Surrogate-model predictions

C40 TaGe2(0001)/cubic CeO2(111) interface
functional: ML-predicted r2SCAN+rVV10
remark: this method failed a lab check: work of separation
work of separation (WoS): 1.86 J/m²

tetragonal TiSb2(110)/L10 MnPt(101) interface
functional: ML-predicted r2SCAN+rVV10
work of separation (WoS): 2.65 J/m²

hexagonal Co(0001)/A15 Nb3Te(111) interface
functional: ML-predicted r2SCAN+rVV10
work of separation (WoS): 3.58 J/m²

L12 ThRh3(111)/trigonal Mg3Nb6O11(0001) interface
functional: ML-predicted r2SCAN+rVV10
remark: this method failed a lab check: work of separation
work of separation (WoS): 2.3 J/m²

AlB2-type ThNi2(0001)/cubic RuAl(111) interface
functional: ML-predicted r2SCAN+rVV10
work of separation (WoS): 5.93 J/m²

bcc Mo(110)/β-Mn-type Mo3Al2C(110) interface
functional: ML-predicted r2SCAN+rVV10
work of separation (WoS): 4.47 J/m²

rhombohedral AgScO2(01-12)/orthorhombic LaAsTe(101) interface
functional: ML-predicted r2SCAN+rVV10
work of separation (WoS): 0.87 J/m²

P63/mmc Hf(0001) on I-42d CuGaSe2(101)
functional: ML-predicted r2SCAN+rVV10
remark: this method failed a lab check: work of separation
work of separation (WoS): 2.53 J/m²

orthorhombic PtSi(100)/B2 VTc(110) interface
functional: ML-predicted r2SCAN+rVV10
work of separation (WoS): 3.97 J/m²

C15 HfMo2(110)/trigonal MgO2H2(0001) interface
functional: ML-predicted r2SCAN+rVV10
remark: this method failed a lab check: work of separation
work of separation (WoS): 1.03 J/m²

α-CdP2(100)/rhombohedral BiFeO3(11-20) interface
functional: ML-predicted r2SCAN+rVV10
work of separation (WoS): 1 J/m²

tetragonal Cu2ZnGeSe4(001)/tetragonal BaO2(001) interface
functional: ML-predicted r2SCAN+rVV10
work of separation (WoS): 0.59 J/m²

cubic CuCl(110)/perovskite NdRhO3(100) interface
functional: ML-predicted r2SCAN+rVV10
work of separation (WoS): 1.15 J/m²

trigonal CaZn2P2(10-11)/cubic NaCl(100) interface
functional: ML-predicted r2SCAN+rVV10
work of separation (WoS): 0.49 J/m²

tetragonal V5Si3(100)/orthorhombic Ag3Sn(001) interface
functional: ML-predicted r2SCAN+rVV10
work of separation (WoS): 2.65 J/m²

Fm-3m Au(111) on P63/mmc Mg(10-11)
functional: ML-predicted r2SCAN+rVV10
work of separation (WoS): 2.54 J/m²

cubic TiPtSn(110)/monoclinic BiSe2(100) interface
functional: ML-predicted r2SCAN+rVV10
work of separation (WoS): 2.24 J/m²

fcc Ni(111)/trigonal Li2CeP2(0001) interface
functional: ML-predicted r2SCAN+rVV10
remark: this method failed a lab check: work of separation
work of separation (WoS): 2.08 J/m²

rhombohedral NaScO2(10-14)/cubic NaCl(110) interface
functional: ML-predicted r2SCAN+rVV10
work of separation (WoS): 0.44 J/m²

hexagonal YCu5(10-10)/trigonal BaZnO2(0001) interface
functional: ML-predicted r2SCAN+rVV10
remark: this method failed a lab check: work of separation
work of separation (WoS): 1.82 J/m²

Mo(110) in contact with IrO2(110)
functional: ML-predicted r2SCAN+rVV10
remark: this method has passed no lab check, and failed one on pairs that react
interfacial cleavage energy: 3.98 J/m²

fcc Ni(100)/tetragonal Cu2HgGeS4(103) interface
functional: ML-predicted r2SCAN+rVV10
remark: this method failed a lab check: work of separation
work of separation (WoS): 2.6 J/m²

tetragonal CuAu(110)/trigonal IrGe4(0001) interface
functional: ML-predicted r2SCAN+rVV10
work of separation (WoS): 2.32 J/m²

Pt(111) in contact with Ti-ended CaTiO3(010)
functional: ML-predicted r2SCAN+rVV10
remark: this method failed a lab check: a work of adhesion's change between two substrates
interfacial cleavage energy: 1.4 J/m²